Estimates, from a fitted model

For TeSb: ML-estimated bulk modulus ≈ 40.9 GPa
For InCu4SbO8: ML-estimated bulk modulus ≈ 153 GPa
For cubic SnZn2 (Fm-3m, No. 225): ML-estimated bulk modulus ≈ 59 GPa
For CaGa2Ge2: ML-estimated bulk modulus ≈ 66 GPa